Estimates for ideal, clean interfaces

Pm-3m K3OI(110) on a Fm-3m PbS(111) substrate was studied in ML-estimated r²SCAN+rVV10, where its work of separation equals 0.94 J/m². Im-3m W(100) on a Pm-3m YPd3(100) substrate was studied in ML-estimated r²SCAN+rVV10, where its work of separation equals 4.6 J/m². Fm-3m TiN(100) on P63/mmc Os(10-10) was studied in ML-estimated r²SCAN+rVV10, where its work of separation equals 3.08 J/m². Fm-3m HoS(100) on a Pnma Ir3Si4(100) substrate was studied in ML-estimated r²SCAN+rVV10, where its work of separation equals 1.97 J/m². Within ML-estimated r²SCAN+rVV10, P63/mmc PtSn(10-10) on a R-3m RbSmO2(10-11) substrate (remark: this method failed a lab check: work of separation) is found to have a work of separation of 0.9 J/m². Within ML-estimated r²SCAN+rVV10, AgMg(110) on top of B-terminated TiB2(0001) (aluminium diboride structure) (remark: this method has passed no lab check, and failed one on pairs that react) is found to have a work of separation of 3.14 J/m². Pm-3m ScPd3(110) on an I41/amd Sn(100) substrate was studied in ML-estimated r²SCAN+rVV10, where its work of separation equals 2.76 J/m². Within ML-estimated r²SCAN+rVV10, Fm-3m TiC(100) on a P6/mmm NbAu2(11-20) substrate is found to have a work of separation of 2.69 J/m². Pnma Ni2Ge(001) on a Pa-3 PdSb2(110) substrate was studied in ML-estimated r²SCAN+rVV10, where its work of separation equals 3.28 J/m². P4/mmm CuAu(001) on a P63/mmc CuScO2(10-10) substrate was studied in ML-estimated r²SCAN+rVV10 (remark: this method failed a lab check: work of separation), where its work of separation equals 1.53 J/m². Fm-3m NiSi2(111) on Pm-3m PrB6(111) was studied in ML-estimated r²SCAN+rVV10, where its work of separation equals 1.57 J/m². P4/nmm PbClF(001) on a P4/nmm BaZrN2(001) substrate was studied in ML-estimated r²SCAN+rVV10, where its work of separation equals 0.58 J/m². Fm-3m CdO(100) on a P42/mnm MgF2(101) substrate was studied in ML-estimated r²SCAN+rVV10, where its work of separation equals 0.48 J/m². Pm-3m YPt3(110) on Amm2 BaTiO3(100) was studied in ML-estimated r²SCAN+rVV10 (remark: this method failed a lab check: work of separation), where its work of separation equals 1.96 J/m². I4/mcm Hf2Si(001) on I4/mmm WSi2(001) was studied in ML-estimated r²SCAN+rVV10, where its work of separation equals 4.52 J/m². P-3m1 MgI2(0001) on R-3m KLaTe2(0001) was studied in ML-estimated r²SCAN+rVV10, where its work of separation equals 0.13 J/m². Within ML-estimated r²SCAN+rVV10, Pb(111) on top of CaWO4(112) (scheelite structure) (remark: this method failed a lab check: a work of adhesion's change between two substrates) is found to have a work of separation of 0.4 J/m². Pm-3m ScAl3(100) on a Cc Cu2GeSe3(010) substrate was studied in ML-estimated r²SCAN+rVV10 (remark: this method failed a lab check: work of separation), where its work of separation equals 1.54 J/m². P213 RhSi(100) on an I41/a HfGeO4(001) substrate was studied in ML-estimated r²SCAN+rVV10 (remark: this method failed a lab check: work of separation), where its work of separation equals 1.08 J/m². R-3m Y2C(0001) on Pm-3m Cu3Au(111) was studied in ML-estimated r²SCAN+rVV10, where its work of separation equals 3 J/m². Within ML-estimated r²SCAN+rVV10, Pt(111) on top of NbSi2(11−21) (C40 structure) (remark: this method has passed no lab check, and failed one on pairs that react) is found to have a work of separation of 4.74 J/m². P-6m2 ZrTe(10-10) on an I-4 ZnGa2Se4(001) substrate was studied in ML-estimated r²SCAN+rVV10 (remark: this method failed a lab check: work of separation), where its work of separation equals 0.66 J/m². Within ML-estimated r²SCAN+rVV10, Fd-3m LaNi2(100) on a 4H SiC(11-20) substrate (remark: this method failed a lab check: work of separation) is found to have a work of separation of 3.05 J/m². Within ML-estimated r²SCAN+rVV10, I-43d Th3P4(110) on an I-42m Cu2CdSiTe4(110) substrate is found to have a work of separation of 1.45 J/m². Pm-3m MgAg(100) on a Fd-3m LiZn(100) substrate was studied in ML-estimated r²SCAN+rVV10, where its work of separation equals 1.8 J/m². I-42d CdGeAs2(100) on a P213 ZrOS(100) substrate was studied in ML-estimated r²SCAN+rVV10, where its work of separation equals 1.8 J/m². I4/mcm Mo5Si3(100) on a P41212 SiO2(001) substrate was studied in ML-estimated r²SCAN+rVV10 (remark: this method failed a lab check: work of separation), where its work of separation equals 2.4 J/m². Cu(111) on top of Ta-terminated TaN(10−12) (tungsten carbide structure) was studied in ML-estimated r²SCAN+rVV10 (remark: this method has passed no lab check, and failed one on pairs that react), where its work of separation equals 3.73 J/m². Within ML-estimated r²SCAN+rVV10, P4/mmm FePt(100) on a P-3m1 HfS2(0001) substrate (remark: this method failed a lab check: work of separation) is found to have a work of separation of 1.38 J/m². Fm-3m TaC(100) on P4132 Ta3Al2C(100) was studied in ML-estimated r²SCAN+rVV10, where its work of separation equals 3.46 J/m². Cmmm Ta5B6(010) on a Fm-3m PbSe(110) substrate was studied in ML-estimated r²SCAN+rVV10 (remark: this method failed a lab check: work of separation), where its work of separation equals 1.5 J/m². Within ML-estimated r²SCAN+rVV10, Pm-3m NdHg(111) on a R-3m Cs2O(0001) substrate (remark: this method failed a lab check: work of separation) is found to have a work of separation of 0.39 J/m².